Ca4Ge3Te4IrO24 (space group P-31c), temperature: 300 | ML-DFT (r2SCAN) | isotope-pure κph at T = 300 K, averaged over directions (BTE, r2SCAN) 5.8 W m-1 K-1
Ti5B4S3 (space group P63/mmc), (10-10) surface | ML-DFT (r2SCAN) | E_surf 2.09 J/m²
Pd9Hf3Rb2As3P4 (space group P-6, No. 174) | ML-r2SCAN+rVV10 | E_f -0.77 eV/atom
Os2Cu6Mn (space group C2/m, No. 12) | ML-DFT (r2SCAN) | predicted Eg 0.00 eV
amorphous 60.1HfO2·23.8Y2O3·16.1B2O3 | ML-DFT (r2SCAN) (remark: a learned potential made the glass) | static relative permittivity 16.0
CuLaCoWO6 (space group P21) | ML-r2SCAN+U (remark: without LO-TO splitting) | maximum zone-center phonon frequency (no LO-TO splitting) 817 cm^-1
La2TiO5 (001) [Pnma] with a Xe (110) [Fm-3m] overlayer | ML-r2SCAN+rVV10 with HSE06 band edges | valence band offset of Xe with respect to La2TiO5 -2.03 eV
Sr3SnO (100) [Pm-3m]/TiSi (110) [Pnma] | ML-r2SCAN+rVV10 (remark: this method failed a lab check) | separation work 1.66 J/m²